Estimates for ideal, clean interfaces

ML-r2SCAN+rVV10 predicts that HfIr3(110) on top of TiAl3(112) has a work of separation of 5.01 J/m². ML-r2SCAN+rVV10 gives Zr5Al3C(10-10) on top of AlInAs2(112) [zincblende (110)] (remark: this method failed a lab check: work of separation) a work of separation of 2.08 J/m². ML-r2SCAN+rVV10 gives Cu3NbSe4(110) on top of PrScO3(001) a work of separation of 1.07 J/m². ML-r2SCAN+rVV10 predicts that LaCuOS(001) on top of NdS2(010) has a work of separation of 1.09 J/m². ML-r2SCAN+rVV10 gives VRh3(110) on top of TaO2(110) a work of separation of 2.45 J/m². ML-r2SCAN+rVV10 predicts that ScRh3(110) on top of orthorhombic CsPbBr3(010) (remark: this method failed a lab check: work of separation) has a work of separation of 1.76 J/m². ML-r2SCAN+rVV10 gives Mg(10-10) on top of RbSmS2(10-14) (remark: this method failed a lab check: work of separation) a work of separation of 0.73 J/m². ML-r2SCAN+rVV10 predicts that Ta(110) on Si-ended La2SiO5(010) (X1 oxyorthosilicate structure) (remark: this method failed a lab check: a work of adhesion's change between two substrates) has a work of separation of 1.38 J/m².